Q: What does ML-r2SCAN give for crystalline Ru3Pt/amorphous Al2O3, with 2 interfacial O atoms per nm² (remark: a learned potential made the glass)?
A: The unrelaxed work of separation is 1.4 J/m².

Task: estimate the ML-r2SCAN result for largely disordered La3Ni/amorphous HfO2, with 7 interfacial O atoms per nm² (remark: a learned potential made the glass).
Answer: unrelaxed work of separation 3.6 J/m²

Task: estimate the ML-r2SCAN result for TaV on amorphous HfO2 (remark: a learned potential made the glass).
Answer: unrelaxed work of separation 3.5 J/m²

Q: What does ML-r2SCAN give for TaNb/amorphous SiO2 (remark: a learned potential made the glass)?
A: The unrelaxed work of separation is 2.5 J/m².